formula; symmetry; system; functional; remark; result
In; I4/mmm; dilute Mn solute; ML-r²SCAN; -; solution energy E_sol (elemental solute reference) 0.41 eV
4H-SiC(0001)–HfAl3 interface; -; -; ML-r2SCAN with HSE06 band edges; this method failed a lab check; φBn 1.17 eV
LuRh on amorphous ZrO2; -; -; ML-r²SCAN; "a learned potential made the glass; this method failed a lab check"; eWF 3.71 eV
Si40As13Ge8Se39 glass; -; -; ML-r2SCAN+rVV10; a learned potential made the glass; modulus of elasticity in tension 35.0 GPa
C10H22Cl2N2O4; P-6c2; -; ML-r2SCAN+rVV10; -; CBM effective mass 4.1 m_0
cadmium orthogermanate; Pnma; -; ML-r²SCAN; -; static k value 9.0
AcPO4; C2/c; -; ML-r²SCAN; -; electronic part of the relative permittivity at the r²SCAN level 3.13
Li2CdSnS4; I-42m; -; ML-DD-r2SCANH with spin-orbit coupling; -; estimated E_gap 3.74 eV